Q: What does ML-r2SCAN+rVV10 with HSE06 band edges give for Fm-3m MgS(100) on P-3m1 La2O3(01-11)?
A: The valence-band edge of MgS above that of La2O3 is 0.97 eV.